crystal  space group  theory  result
Bi19Se12O48  P-1  ML-DFT (r2SCAN)  magnetic moment per atom 0.00 μB/atom
Ca₈C₅  C2/m  ML-DFT (r2SCAN)  elastic constant C12 17 GPa